{"compound": "LiZn3 intermetallic", "space_group": "R32", "system": "(01-12) facet", "method": "ML-r2SCAN", "γ_surf [J m-2]": 0.89}